# Surrogate-model predictions for known or invented materials (not simulated directly)

[ML-r2SCAN+rVV10] Ca (001) on YTaO4 (−111) (remark: this method failed a lab check): work of separation = 1.1 J/m²
[ML-r²SCAN] Hf33Fe29Nb15Si23 glass (remark: a learned potential made the glass): density = 10.0 g/cm³